Machine-learning estimates, not calculations

Interstitial Bi (Biᵢ) diffusion in hexagonal SiC (P6₃mc) (4H, singly positive) was studied in ML-hybrid DFT (HSE06), where its migration barrier equals 2.66 eV.
I migration by the interstitial mechanism in In2O3 (Ia-3) (bixbyite, charge -1) was studied in ML-predicted DFT (r2SCAN), where its migration barrier equals 1.67 eV.